Estimates, from a fitted model

# ML-estimated fundamental band gap [eV]; ML-estimated mean atomic volume [Å^3]; ML-estimated thermal conductivity λ [W/(m K)]
Ba<sub>0.88</sub>Cd<sub>0.12</sub>Se | 3.0 33.5 1.3
Tb2SiO5 | 6.2 13.35 3.2
Cr<sub>0.8</sub>Ti<sub>0.2</sub>SeS | 0.58 18.87 2.1
NaYbV<sub>2</sub>S<sub>7</sub> | 0.9 21.0 1.2
Ba<sub>1.44</sub>Ni<sub>0.48</sub>O<sub>0.78</sub>N<sub>0.3</sub> | 0.72 23.9 0.79
CuGa<sub>0.1</sub>Al<sub>0.9</sub>O<sub>2</sub> | 3.4 10.30 6.2
Na<sub>3</sub>BSb<sub>2</sub> | 1.5 28.4 1.9
CoAgS<sub>2</sub> | 1.0 17.19 3.5
K2Zn2Si2O7 | 5.4 14.09 2.1
Zr(TeO4)2 | 3.5 12.31 5.6
trigonal GeAu<sub>2</sub>O<sub>3</sub>F<sub>2</sub> (space group P31m) | 2.0 13.83 3.2
BaBi<sub>2</sub>NiO<sub>5</sub> | 2.0 15.65 1.3
Ag<sub>5</sub>O<sub>4</sub>Tl | 1.1 15.65 1.3
Ag2PbI5Cl | 1.9 34.8 0.24
RbGaTe2 | 1.7 35.5 1.2
Ba0.05K0.95SbO3 | 3.9 15.45 3.8
Sr<sub>3.95</sub>Ca<sub>0.05</sub>BiSbO | 1.1 30.6 0.9
ZnP1.7N0.3 | 1.8 18.09 4.5
AgO<sub>7</sub>S<sub>2</sub>Ta | 3.6 13.73 1.5
Cd12Ge17(La4O29)2 | 3.9 13.65 2.1
SrZnSiO4 | 5.8 13.59 2.3
LiTbSiS<sub>4</sub> | 3.5 21.0 1.5
H<sub>0.16</sub>Ag<sub>0.84</sub>GaO<sub>2</sub> | 2.6 12.34 2.7
Pb0.99Ba0.01BiO2I | 2.4 22.4 0.71
Zn<sub>0.95</sub>Cd<sub>0.05</sub>Se | 2.6 23.0 7.3
Fe6O7 | 0.8 9.95 5.4
Nd<sub>5</sub>AgTe<sub>8</sub> | 0.9 30.9 0.8
ZnTe<sub>9</sub> | 0.66 32.6 0.77
CsTi<sub>0.13</sub>Mo<sub>1.87</sub>O<sub>6</sub> | 2.5 17.16 1.5
tetragonal SrCa<sub>2</sub>Sb<sub>2</sub> (space group I4/mmm) | 1.7 35.5 2.9
Fe<sub>0.25</sub>Al<sub>0.75</sub>Br<sub>3</sub>O<sub>9</sub> | 3.1 14.76 2.3
Pr<sub>3</sub>AsS<sub>5</sub>Cl<sub>2</sub> | 2.7 24.4 0.9